{"compound": "AlTc2N", "space_group": "P63/mmc", "system": "(10-10) surface", "method": "ML-r2SCAN", "r2SCAN-calculated oxygen adsorption energy ΔE_O [eV]": -1.41}
{"compound": "Au8Ti", "space_group": "I4/mmm", "system": "(001) surface", "method": "ML-RPBE", "hydrogen adsorption energy calculated with the RPBE functional [eV]": 0.28}
{"compound": "Y2GeP", "space_group": "Cmcm", "system": "(010) surface", "method": "an ML model of the study of adsorption in HSE06+D4 (starting from r2SCAN's structures)", "energy change on oxygen adsorption using the HSE06 hybrid functional with Grimme's D4 dispersion [eV]": -1.64}
{"compound": "NbMn2Ni9", "space_group": "P4/mmm", "system": "(001) surface", "method": "ML-r2SCAN", "r2SCAN-calculated fluorine adsorption energy ΔE_F [eV]": -1.20}
{"compound": "Pb4Ti4Mg3", "space_group": "Immm", "system": "(101) surface", "method": "ML-RPBE", "hydrogen adsorption energy calculated with the RPBE functional [eV]": -0.64}
{"compound": "Cu3SbS4", "space_group": "P-43m", "system": "(110) surface", "method": "ML-r2SCAN", "r2SCAN-calculated hydrogen adsorption energy ΔE_H [eV]": -0.50}
{"compound": "Al2Li2Sb2Te4Se3", "space_group": "P-1", "system": "(20-1) surface", "method": "ML-r2SCAN", "r2SCAN-calculated oxygen adsorption energy ΔE_O [eV]": 0.73}
{"compound": "Sc10N7", "space_group": "C2/m", "system": "(151) surface", "method": "an ML model of the study of adsorption in HSE06 (starting from r2SCAN's structures)", "OH adsorption energy (HSE06) [eV]": -2.58}
{"compound": "In10Cu3Ag2Te20Au5", "space_group": "Pm", "system": "(110) surface", "method": "an ML model of the study of adsorption in HSE06 (starting from r2SCAN's structures)", "HSE06 adsorption energy of H [eV]": -0.09}
{"compound": "TaHf3B4", "space_group": "Pm", "system": "(001) surface", "method": "ML-RPBE", "hydrogen adsorption energy calculated with the RPBE functional [eV]": -0.99}
{"compound": "Sn5Sr3Cd2", "space_group": "Cmcm", "system": "(010) surface", "method": "ML-RPBE", "sulfur adsorption energy calculated with the RPBE functional [eV]": -1.12}
{"compound": "RuAgPd2", "space_group": "R3m", "system": "(0001) surface", "method": "an ML model of the study of adsorption in HSE06+D4 (starting from r2SCAN's structures)", "energy of adsorption of CO from the D4-corrected HSE06 hybrid functional [eV]": -1.03}
{"compound": "Pd3La", "space_group": "Pmmn", "system": "(010) surface", "method": "an ML model of the study of adsorption in HSE06+D4 (starting from r2SCAN's structures)", "energy of adsorption of CO from the D4-corrected HSE06 hybrid functional [eV]": -1.76}
{"compound": "Zr2TiAgC", "space_group": "P4/mmm", "system": "(104) surface", "method": "ML-r2SCAN", "r2SCAN-calculated chlorine adsorption energy ΔE_Cl [eV]": -3.13}
{"compound": "MgTe2", "space_group": "Pa-3", "system": "(100) surface", "method": "ML-RPBE", "nitrogen adsorption energy calculated with the RPBE functional [eV]": 1.87}
{"compound": "SnPtSc", "space_group": "Pnma", "system": "(101) surface", "method": "ML-RPBE", "carbon adsorption energy calculated with the RPBE functional [eV]": 2.79}